Surrogate-model predictions

Crystal; Symmetry; System; Method; Remark; Result
monoclinic HfO2; P21/c; As on O's site next to B on Hf's site; estimated HSE06 hybrid DFT; -; pairing energy (positive = bound) for (As_O-B_Hf)× formed from As_O• + B_Hf′ 2.74 eV
ordered Hf0.5Zr0.5O2; No. 7; Ba_Zr-As_O pair, ordered alloy; ML-predicted HSE06 hybrid DFT; shallow levels aren't counted; (5+/3+) level relative to the valence band maximum 1.62 eV
MgO; -; C_i-Sn_Mg pair; ML-estimated HSE06 hybrid DFT; shallow levels aren't counted; (5+/4+) level relative to the valence band maximum 0.29 eV
beta-Ga2O3; No. 12; pair made of a vanadium interstitial and aluminum on the gallium site; ML-estimated HSE06 hybrid DFT; -; pairing energy (positive = bound) for (Al_Ga-vanadium_i)•• formed from Al_Ga× + vanadium_i•• -0.03 eV
diamond-cubic Ge; Fd-3m; Pt on Ge's site next to Sn on Ge's site; estimated HSE06 hybrid DFT; -; pairing energy (positive = bound) for neutral pair from neutral constituents 0.18 eV
alpha-quartz SiO2; -; Sr_Si-Sn_Si pair; ML-predicted HSE06 hybrid DFT; -; pairing energy (positive = bound) for (Sn_Si-Sr_Si)× formed from Sn_Si× + Sr_Si× 0.81 eV
Si; -; rhenium hopping between interstitial positions, charge state +1; ML-r2SCAN meta-GGA; -; migration barrier 1.27 eV
rutile SnO2; -; yttrium hopping between interstitial positions, charge state +3; ML-r2SCAN meta-GGA; -; migration barrier 0.92 eV